Compound; Space group; Case; Functional; Result
LaBiGa2O6; Pmc21; at 300 K; ML-r2SCAN; lattice thermal conductivity κ_pure of isotopically pure material 2.6 W/(m K)
Ag₂BiNbO₆; R3; -; ML-r2SCAN; isotropic average of the lattice thermal conductivity tensor at room temperature without isotopic disorder (phonon Boltzmann equation, r2SCAN meta-GGA) 1.3 W/(m K)
BaAg2GeS4; P3121; -; ML-r2SCAN+rVV10; isotropic average of the lattice thermal conductivity tensor at room temperature without isotopic disorder (phonon Boltzmann equation, r2SCAN meta-GGA) 0.7 W/(m K)
Gd₃In₅O₁₂; Ia-3d; -; ML-r2SCAN; isotropic average of the lattice thermal conductivity tensor at room temperature without isotopic disorder (phonon Boltzmann equation, r2SCAN meta-GGA) 2.2 W/(m K)
Cs₃Sn₂I₄Br₃; Imm2; at T = 300 K; ML-r2SCAN+rVV10; lattice thermal conductivity κ_pure of isotopically pure material 0.4 W/(m K)
NiAl₁₀O₁₆; R3m; at T = 300 K; ML-r2SCAN; lattice thermal conductivity κ_pure of isotopically pure material 16 W/(m K)
Ba2CaAu2Al2O5; Pmmn; -; ML-r2SCAN; isotropic average of the lattice thermal conductivity tensor at room temperature without isotopic disorder (phonon Boltzmann equation, r2SCAN meta-GGA) 1.8 W/(m K)
Zr₈WMo₁₅O₆₄; Cm; -; ML-r2SCAN; isotropic average of the lattice thermal conductivity tensor at room temperature without isotopic disorder (phonon Boltzmann equation, r2SCAN meta-GGA) 1.0 W/(m K)
Hf₂Fe₂RhIrAl₂; P-4m2; temperature: 300; ML-r2SCAN; isotropic average of the lattice thermal conductivity tensor at room temperature without isotopic disorder (phonon Boltzmann equation, r2SCAN meta-GGA) 18 W/(m K)
Ba₅Nb₃O₁₃; P-3; -; ML-r2SCAN; isotropic average of the lattice thermal conductivity tensor at room temperature without isotopic disorder (phonon Boltzmann equation, r2SCAN meta-GGA) 1.1 W/(m K)
Ac₂Se₃; Pnma; temperature: 300; ML-r2SCAN+rVV10; isotropic average of the lattice thermal conductivity tensor at room temperature without isotopic disorder (phonon Boltzmann equation, r2SCAN meta-GGA) 1.8 W/(m K)
Nb2SiTe4; P-1; -; ML-r2SCAN+rVV10; isotropic average of the lattice thermal conductivity tensor at room temperature without isotopic disorder (phonon Boltzmann equation, r2SCAN meta-GGA) 14 W/(m K)